Surrogate-model predictions

surrogate r2SCAN predicts that the Au interstitial in the -1 charge state in GaP (zinc-blende) has a migration enthalpy of 0.68 eV.

ML-r2SCAN gives Ga atom at an interstitial site [+3] in rutile GeO2 a hopping barrier for long-range diffusion of 0.32 eV.